Output of a DFT surrogate for possibly hypothetical materials (not calculations).

With ML-r²SCAN+U, we obtain for monoclinic MgRh$_{3}$MnO$_{8}$ (space group C2, No. 5) a hole mass of 4 m_e.
Calculations on tetragonal ordered Mg$_{0.5}$Cd$_{0.5}$SnN$_{2}$ (space group I-4, No. 82) with ML-r²SCAN+rVV10 yield a hole mass of 1.3 m_e.